A fitted model's guesses for materials that may not exist.

ML-r2SCAN+rVV10 run on Ti3Hf (#225) finished: atomic volume = 19 Å³ per atom
ML-r2SCAN meta-GGA run on Zr3InSn (#63) finished: ε2^inter(5 eV) = 10